These calculated values have been blurred a little, so none is exact

approximate HSE06 gives the Y_Hf-H_i pair in polar orthorhombic HfO2 a pair binding energy (Y_Hf(0) + H_i(+1) → Y_Hf–H_i(+1)) of 0.03 eV.